Q: What does ML-r²SCAN give for GaNb on an a-Al2O3 substrate, with 7 O/nm² at the interface (remark: a learned potential made the glass)?
A: The work per unit area to separate the interface without relaxation is 2.31 J/m2.

Q: What does ML-r2SCAN+rVV10 with HSE06 band edges give for Cmcm BaZnOS(001)/I4_1/a NbO2(100)?
A: The valence-band edge of BaZnOS above that of NbO2 is -0.64 eV.